# Output of a DFT surrogate for known or invented materials

[ML-HSE06 hybrid DFT] Co₃RhBi₄ (No. 164): predicted VBM–CBM gap = 0.00 eV
[ML-r2SCAN meta-GGA] amorphous Zn71Ag29 oxide (remark: a learned potential made the glass): static k value = 14.0
[ML-r2SCAN meta-GGA] Mo₃Ir (No. 221), (221) surface plane: E_surf = 2.98 J m⁻²
[ML-r²SCAN+rVV10] amorphous Ti51Si29Zr20 oxide (remark: a learned potential made the glass): elastic modulus = 100 GPa
[ML-r²SCAN+rVV10 with HSE06 band edges] BaMg₂As₂(0001)/K₃Bi(0001) junction: band offset VBM(BaMg₂As₂) − VBM(K₃Bi) = -0.48 eV
[ML-r2SCAN meta-GGA] HfIr3Mo2 (C2/m): bulk modulus = 289 GPa
[ML-HSE06 hybrid DFT] Rb₂NaBiF₆ (No. 225): predicted VBM–CBM gap = 6.27 eV
[ML-r2SCAN meta-GGA] amorphous Cu60Al40 oxynitride with 37% N (remark: a learned potential made the glass): static k value = 12.2
[an ML model of the study of adsorption in HSE06 (starting from r²SCAN's structures)] Sc₈PSe₃S₃ (No. 166), (0001) surface plane: energy of hydrogen adsorption with the Heyd–Scuseria–Ernzerhof (HSE06) functional = -1.32 eV
[ML-r²SCAN, quasi-harmonic to first order] Y5Ga2As (P4mm): direction-averaged linear expansion coefficient α_L(300 K) computed with the r2SCAN functional = 11.9 10⁻⁶/K
[ML-r²SCAN+rVV10 with HSE06 band edges] tetragonal GeO₂(100)/GaF₃(112̄0) junction: band offset VBM(GeO₂) − VBM(GaF₃) = 2.62 eV
[ML-r²SCAN+rVV10] melt-quenched amorphous In₂O₃–Al₂O₃–Ga₂O₃–SnO₂ (30.5 mol% In₂O₃, 22.9 mol% Al₂O₃, 16.1 mol% Ga₂O₃, 30.5 mol% SnO₂) (remark: a learned potential made the glass): density ρ = 5.68 g/cm³